A fitted model's guesses for possibly hypothetical materials (not simulated directly):

At the ML-r2SCAN+rVV10 level, cubic Fr2NaAsBr6 [Fm-3m] shows an estimated smallest direct gap of 3.05 eV.
According to ML-r2SCAN shifted to the HSE06 gap, tetragonal Nd2Sr2SiO7 [P-421m] has a maximum theoretical PV efficiency for a 0.5-micrometer-thick absorber (direct absorption only) of 0.0 %.
According to ML-r2SCAN+U, monoclinic calcium cobalt hafnium oxide Ca2CoHfO6 [P21/c] has a phonon band centre of 346 cm^-1.
According to ML-r2SCAN, CeMg4 [I4/mmm] has an interband part of Im ε(ω) at a photon energy of 1.5 eV of 28.7.
According to ML-r2SCAN+rVV10, tetragonal Mg-Zn compound Mg5Zn3 [P4/mmm] has a Young modulus of 55 GPa.
At the ML-r2SCAN+rVV10 level, P-4m2 Si3Ge(112) [diamond structure (110)] on R-3c Al2O3(0001) shows a shortest film–substrate distance of 1.82 Å.
According to ML-r2SCAN+rVV10 shifted to the HSE06 gap, RbCaLaBr6 [P-31c] has a direct optical absorption onset E_onset at 1 μm⁻¹ of 5.87 eV.
According to ML-r2SCAN+U, CrB2O4 [C2/c] has an elastic constant C11 of 350 GPa.